1. Fm-3m ScAs(100) on F-43m ZnSe(100): ML-r2SCAN+rVV10 (remark: this method failed a lab check) separation work 0.82 J/m²
2. film of hexagonal Pd<sub>2</sub>Si(11-21) on rhombohedral RbTbS<sub>2</sub>(10-14): ML-r2SCAN+rVV10 (remark: this method failed a lab check) separation work 0.91 J/m²
3. Fm-3m CdF2(111) on P-3m1 Ge2Sb2Te5(0001): ML-r2SCAN+rVV10 (remark: this method failed a lab check) separation work 0.32 J/m²
4. Fd-3m Ca2Nb2O7(110) on Pm-3m LaAlO3(110): ML-r2SCAN+rVV10 (remark: this method failed a lab check) separation work 1.07 J/m²
5. film of tetragonal MgF<sub>2</sub>(100) on trigonal Sm<sub>2</sub>O<sub>2</sub>S(01-11): ML-r2SCAN+rVV10 (remark: this method failed a lab check) separation work 0.76 J/m²
6. film of cubic Cu<sub>2</sub>O(110) on tetragonal SrO<sub>2</sub>(001): ML-r2SCAN+rVV10 (remark: this method failed a lab check) separation work 1.04 J/m²
7. film of hexagonal Pd<sub>2</sub>Si(11-21) on trigonal TiS<sub>2</sub>(0001): ML-r2SCAN+rVV10 (remark: this method failed a lab check) separation work 1.01 J/m²
8. film of cubic NdTe(100) on hexagonal AuSn(0001): ML-r2SCAN+rVV10 (remark: this method failed a lab check) separation work 1.60 J/m²
9. film of cubic BaTe(100) on tetragonal AgAlSe<sub>2</sub>(101): ML-r2SCAN+rVV10 (remark: this method failed a lab check) separation work 0.52 J/m²
10. film of tetragonal BaCu<sub>2</sub>O<sub>2</sub>(001) on orthorhombic BiGaO<sub>3</sub>(001), lattice match 3: ML-r2SCAN+rVV10 (remark: this method failed a lab check) separation work 1.21 J/m²
11. film of trigonal Ta<sub>2</sub>C(10-10) on orthorhombic CaNb<sub>2</sub>O<sub>6</sub>(110): ML-r2SCAN+rVV10 (remark: this method failed a lab check) separation work 2.61 J/m²
12. film of cubic TiN(100) on SiAsTe(001) (Pnna): ML-r2SCAN+rVV10 (remark: this method failed a lab check) separation work 0.60 J/m²
13. Pnna GeAsSe(001) on Fm-3m CaS(100), fit 2: ML-r2SCAN+rVV10 (remark: this method failed a lab check) separation work 0.30 J/m²
14. Fddd TiGe2(111) on Fm-3m SnF3(100): ML-r2SCAN+rVV10 (remark: this method failed a lab check) separation work 0.38 J/m²
15. film of cubic SrS(100) on hexagonal Hf<sub>2</sub>S(10-12): ML-r2SCAN+rVV10 (remark: this method failed a lab check) separation work 1.40 J/m²
16. film of orthorhombic ZrGe<sub>2</sub>(010) on tetragonal HgI<sub>2</sub>(001), lattice match 2: ML-r2SCAN+rVV10 (remark: this method failed a lab check) separation work 1.19 J/m²